Machine-learning estimates, not calculations

- P6/mmm MgB2(10-11)/Cmc21 WP2(021): ML-predicted r²SCAN+rVV10 ideal work of separation 1.79 J/m²
- P63/mmc Tl(0001)/Pm-3m ScRh3(111): ML-predicted r²SCAN+rVV10 ideal work of separation 2.21 J/m²
- Pm-3m Ti3InN(100)/Fd-3m Si(110): ML-predicted r²SCAN+rVV10 (remark: this method failed a lab check: work of separation) ideal work of separation 2.81 J/m²
- Pbam Y4C5(010) on P63/mmc Sr(10-10): ML-predicted r²SCAN+rVV10 ideal work of separation 1.73 J/m²
- P4/mmm SrNb4O6(001) on Fd-3m CoCr2O4(100): ML-predicted r²SCAN+rVV10 (remark: this method failed a lab check: work of separation) ideal work of separation 2.53 J/m²
- Au(001) on a MgTiO3(0001) substrate: ML-predicted r²SCAN+rVV10 (remark: this method failed a lab check: a work of adhesion's change between two substrates) ideal work of separation 0.83 J/m²
- P63/mmc Co(10-10) on I-42d CdGeAs2(101): ML-predicted r²SCAN+rVV10 (remark: this method failed a lab check: work of separation) ideal work of separation 1.85 J/m²
- Ca(001) on an Y-terminated YB2(11−21) substrate: ML-predicted r²SCAN+rVV10 (remark: this method has passed no lab check, and failed one on pairs that react) ideal work of separation 1.25 J/m²
- Fm-3m Pd(110)/Immm K2PtS2(001): ML-predicted r²SCAN+rVV10 (remark: this method failed a lab check: work of separation) ideal work of separation 0.72 J/m²
- La(001) on a MgWO4(010) substrate: ML-predicted r²SCAN+rVV10 (remark: this method failed a lab check: a work of adhesion's change between two substrates) ideal work of separation 1.39 J/m²
- Im-3m V(100) on P4/mmm PdHg(101): ML-predicted r²SCAN+rVV10 ideal work of separation 3.24 J/m²
- P6/mmm NdGa2(10-11) on P63/mmc AuSn(0001): ML-predicted r²SCAN+rVV10 ideal work of separation 2.21 J/m²
- Fm-3m Co2MnGe(110)/Fm-3m PtIn2(111): ML-predicted r²SCAN+rVV10 ideal work of separation 2.16 J/m²
- Pm-3m CuAu3(110)/P4/mmm TiAl(101): ML-predicted r²SCAN+rVV10 ideal work of separation 3.23 J/m²
- P-3m1 ZrSe2(0001)/R-3c AlF3(10-11): ML-predicted r²SCAN+rVV10 ideal work of separation 0.13 J/m²
- Fm-3m NbC(100)/P63/mmc Ta3AlC2(0001): ML-predicted r²SCAN+rVV10 ideal work of separation 4.1 J/m²
- P4/mmm CoPt(001)/Pm-3n Mo3Ge(100): ML-predicted r²SCAN+rVV10 ideal work of separation 4.34 J/m²
- Zr(0001) on B-ended HfB2(0001) (aluminium diboride structure): ML-predicted r²SCAN+rVV10 (remark: this method has passed no lab check, and failed one on pairs that react) ideal work of separation 7.8 J/m²
- P2/c ScNbO4(010)/I4/mmm SrO2(001): ML-predicted r²SCAN+rVV10 ideal work of separation 1.02 J/m²
- P4/mbm Hf3Ge2(110)/F-43m NiMnSb(110): ML-predicted r²SCAN+rVV10 ideal work of separation 3.08 J/m²
- Pnma PtSi(100)/Ibam V6Si5(010): ML-predicted r²SCAN+rVV10 ideal work of separation 3.62 J/m²
- P2/c YTaO4(010)/Cmcm La3TaO7(110): ML-predicted r²SCAN+rVV10 ideal work of separation 1.35 J/m²
- Au(001) on a WSi2(110) substrate: ML-predicted r²SCAN+rVV10 (remark: this method has passed no lab check, and failed one on pairs that react) ideal work of separation 2.68 J/m²
- Cr(110) on a Mg-terminated KMgF3(001) substrate: ML-predicted r²SCAN+rVV10 (remark: this method failed a lab check: a work of adhesion's change between two substrates) ideal work of separation 0.6 J/m²
- Imm2 Cu2SnTe3(121)/P4/mmm FePd(101): ML-predicted r²SCAN+rVV10 ideal work of separation 1.87 J/m²
- Pnma LaScO3(001)/Cmcm AgCuS(010): ML-predicted r²SCAN+rVV10 ideal work of separation 0.88 J/m²
- Fd-3m ScNi2(111)/P-6m2 GaSe(0001): ML-predicted r²SCAN+rVV10 (remark: this method failed a lab check: work of separation) ideal work of separation 1.38 J/m²
- P63mc CdS(11-20)/P-6m2 GaSe(0001): ML-predicted r²SCAN+rVV10 ideal work of separation 0.24 J/m²
- Pm-3m YbIn(110)/R-3m Cs2O(0001): ML-predicted r²SCAN+rVV10 (remark: this method failed a lab check: work of separation) ideal work of separation 0.6 J/m²
- Cmc21 Si2N2O(100) on P-3m1 MgI2(0001): ML-predicted r²SCAN+rVV10 ideal work of separation 0.22 J/m²
- P21/m TaS3(10-2)/I4/mmm ZrH2(112): ML-predicted r²SCAN+rVV10 ideal work of separation 1.8 J/m²
- CuPd(110) on a Li2CO3(001) substrate: ML-predicted r²SCAN+rVV10 (remark: this method failed a lab check: a work of adhesion's change between two substrates) ideal work of separation 0.51 J/m²